# Neural-network predictions for known or invented materials

Crystal	Method	Remark	Static dielectric constant
amorphous Si43Zr25Se32	ML-r2SCAN meta-GGA	a learned potential made the glass	16.1